Surrogate-model predictions for real and hypothetical materials (not first-principles results)

ML-r2SCAN meta-GGA gives amorphous SiO2/HfO2 with a mixed-oxide dipole layer (50% Ac, 50% Bi) (remark: a learned potential made the glass; this method failed a lab check; the HfO2 is largely crystalline) a threshold-voltage change (ΔV_TH) of -0.757 V. ML-r2SCAN meta-GGA gives amorphous SiO2/HfO2 with a mixed-oxide dipole layer (75% Sn, 25% Al) (remark: a learned potential made the glass; this method failed a lab check; the HfO2 is largely crystalline) a threshold-voltage change (ΔV_TH) of 0.023 V. ML-r2SCAN meta-GGA predicts that amorphous SiO2/HfO2 with a mixed-oxide dipole layer (75% Y, 25% Ga) (remark: a learned potential made the glass; this method failed a lab check; the HfO2 is largely crystalline) has a threshold-voltage change (ΔV_TH) of -0.295 V. ML-r2SCAN meta-GGA predicts that amorphous SiO2/HfO2 with a mixed-oxide dipole layer (75% In, 25% Th) (remark: a learned potential made the glass; this method failed a lab check; the HfO2 is largely crystalline) has a threshold-voltage change (ΔV_TH) of -0.157 V. ML-r2SCAN meta-GGA gives amorphous SiO2/HfO2 with a mixed-oxide dipole layer (75% Y, 25% Th) (remark: a learned potential made the glass; this method failed a lab check; the HfO2 is largely crystalline) a threshold-voltage change (ΔV_TH) of -0.380 V. ML-r2SCAN meta-GGA gives amorphous SiO2/HfO2 with a mixed-oxide dipole layer (50% Ba, 50% W) (remark: a learned potential made the glass; this method failed a lab check; the HfO2 is largely crystalline) a threshold-voltage change (ΔV_TH) of -0.815 V. ML-r2SCAN meta-GGA predicts that amorphous SiO2/HfO2 with a mixed-oxide dipole layer (50% Lu, 50% Nd) (remark: a learned potential made the glass; this method failed a lab check; the HfO2 is largely crystalline) has a threshold-voltage change (ΔV_TH) of -0.415 V. ML-r2SCAN meta-GGA predicts that amorphous SiO2/HfO2 with an oxide layer of 75% Tl and 25% Sr (remark: a learned potential made the glass; this method failed a lab check; the HfO2 is largely crystalline) has a threshold-voltage change (ΔV_TH) of -1.179 V. ML-r2SCAN meta-GGA gives amorphous SiO2/HfO2 with a mixed-oxide dipole layer (50% Tb, 50% Pm) (remark: a learned potential made the glass; this method failed a lab check; the HfO2 is largely crystalline) a threshold-voltage change (ΔV_TH) of -0.489 V. ML-r2SCAN meta-GGA predicts that amorphous SiO2/HfO2 with an oxide layer of 75% Eu and 25% Pb (remark: a learned potential made the glass; this method failed a lab check; the HfO2 is largely crystalline) has a threshold-voltage change (ΔV_TH) of -0.570 V. ML-r2SCAN meta-GGA gives amorphous SiO2/HfO2 with a mixed-oxide dipole layer (75% Ta, 25% Ir) (remark: a learned potential made the glass; this method failed a lab check; the HfO2 is largely crystalline) a threshold-voltage change (ΔV_TH) of -0.405 V. ML-r2SCAN meta-GGA predicts that amorphous SiO2/HfO2 with a mixed-oxide dipole layer (75% Ba, 25% V) (remark: a learned potential made the glass; this method failed a lab check; the HfO2 is largely crystalline) has a threshold-voltage change (ΔV_TH) of -1.138 V. ML-r2SCAN meta-GGA predicts that amorphous SiO2/HfO2 with a mixed-oxide dipole layer (75% Te, 25% B) (remark: a learned potential made the glass; this method failed a lab check; the HfO2 is largely crystalline) has a threshold-voltage change (ΔV_TH) of -0.861 V. ML-r2SCAN meta-GGA predicts that amorphous SiO2/HfO2 with a mixed-oxide dipole layer (75% Pm, 25% Nb) (remark: a learned potential made the glass; this method failed a lab check; the HfO2 is largely crystalline) has a threshold-voltage change (ΔV_TH) of -0.404 V. ML-r2SCAN meta-GGA predicts that amorphous SiO2/HfO2 with a mixed-oxide dipole layer (50% Ge, 50% Nd) (remark: a learned potential made the glass; this method failed a lab check; the HfO2 is largely crystalline) has a threshold-voltage change (ΔV_TH) of -0.316 V. ML-r2SCAN meta-GGA predicts that amorphous SiO2/HfO2 with an oxide layer of 50% Sr and 50% Yb (remark: a learned potential made the glass; this method failed a lab check; the HfO2 is largely crystalline) has a threshold-voltage change (ΔV_TH) of -0.763 V. ML-r2SCAN meta-GGA predicts that amorphous SiO2/HfO2 with a mixed-oxide dipole layer (50% Ag, 50% P) (remark: a learned potential made the glass; this method failed a lab check; the HfO2 is largely crystalline) has a threshold-voltage change (ΔV_TH) of -0.855 V. ML-r2SCAN meta-GGA gives an amorphous SiO2/HfO2 gate stack with 3.6×10¹⁴ cations/cm² in its 50% In–50% Nb oxide dipole layer (remark: a learned potential made the glass; this method failed a lab check; the HfO2 is largely crystalline) a threshold-voltage change (ΔV_TH) of -0.139 V. ML-r2SCAN meta-GGA gives an amorphous SiO2/HfO2 gate stack with 10.9×10¹⁴ cations/cm² in its 50% P–50% Na oxide dipole layer (remark: a learned potential made the glass; this method failed a lab check; the HfO2 is largely crystalline) a threshold-voltage change (ΔV_TH) of -0.994 V. ML-r2SCAN meta-GGA predicts that amorphous SiO2/HfO2 with a mixed-oxide dipole layer (50% Ta, 50% Sr) (remark: a learned potential made the glass; this method failed a lab check; the HfO2 is largely crystalline) has a threshold-voltage change (ΔV_TH) of -0.656 V. ML-r2SCAN meta-GGA gives amorphous SiO2/HfO2 with a mixed-oxide dipole layer (75% Ho, 25% Mg) (remark: a learned potential made the glass; this method failed a lab check; the HfO2 is largely crystalline) a threshold-voltage change (ΔV_TH) of -0.348 V. ML-r2SCAN meta-GGA predicts that an amorphous SiO2/HfO2 gate stack with YO_x dipole layer (remark: a learned potential made the glass; this method failed a lab check; the HfO2 is largely crystalline) has a threshold-voltage change (ΔV_TH) of -0.389 V. ML-r2SCAN meta-GGA gives amorphous SiO2/HfO2 with a mixed-oxide dipole layer (75% Eu, 25% U) (remark: a learned potential made the glass; this method failed a lab check; the HfO2 is largely crystalline) a threshold-voltage change (ΔV_TH) of -0.301 V. ML-r2SCAN meta-GGA gives amorphous SiO2/HfO2 with a mixed-oxide dipole layer (50% Ga, 50% In) (remark: a learned potential made the glass; this method failed a lab check; the HfO2 is largely crystalline) a threshold-voltage change (ΔV_TH) of -0.037 V.